compound; symmetry; system; theory; remark; result
orthorhombic CsNaCaI3Br; Pnma; (011)-oriented surface, from the bulk band edges; ML-r2SCAN+rVV10; -; VBM depth below vacuum 6.22 eV
monoclinic CsRuIr2As3; C2; -; ML-r2SCAN meta-GGA; -; K0 41.2 GPa
KNdW2O8; I-4; (100) surface; ML-r2SCAN meta-GGA; -; surface energy γ 0.67 J/m2
Tm0.9Ti0.1O1.55 on top of GaN; -; -; ML-r2SCAN with hybrid band edges; "a learned potential made the glass; this method failed a lab check; 4f levels left out"; conduction-band offset (Tm0.9Ti0.1O1.55 minus GaN) 1.46 eV